{"compound": "Ba2BiAuSe2S3", "space_group": "Pmmn", "method": "ML-r2SCAN+rVV10", "lattice vibrational free energy at 600 K [meV/atom]": -203}